Surrogate-model predictions for known or invented materials (not first-principles results).

crystal	symmetry	case	theory	remark	defect formation energy E^f for a mid-gap Fermi level [eV]
Zn₂CdS₃	Cc	vacancy on the Zn sublattice, in the growth that favours it most	ML-r2SCAN with HSE06 band edges	further charges may be stable	1.67
PdSnS₃	P2₁/c	antisite S on the Pd sublattice, in the growth that favours it most	ML-r2SCAN+rVV10 with HSE06 band edges	further charges may be stable	1.46